Ra2PBr (R-3m) by ML-r2SCAN+rVV10 → ZPE 18.1 meV/atom
Pd-In compound Pd₃In (I4/mmm) by ML-r²SCAN → heat of formation with spin-orbit effects included -0.48 eV/atom
TaTe₄ (100) [P4/mcc]/HfC (100) [Fm3̄m] stack by ML-r2SCAN+rVV10 → V_CPD 0.64 eV
MgTa2F12 (P-1) by ML-r2SCAN+rVV10 and r2SCAN → band center of the strongest IR absorption 577 cm-1
ScMn₂Ge₂ (scandium manganese germanide) (I4/mmm) by ML-r²SCAN → stiffness coefficient c11 144 GPa
Zn₃Co₂Cu₂O₈ (zinc cobalt copper oxide) (Pbca) by ML-r²SCAN → density of states effective mass of holes 6.9 mₑ
Sm₂Pt₂O₇ pyrochlore by ML-r²SCAN → F_vib(298 K) 40 meV/atom
Pd₆Au₂B (palladium gold boride) (Fm3̄m) by ML-r²SCAN → electronic density of states at the Fermi level N(EF) 0.312 per eV per atom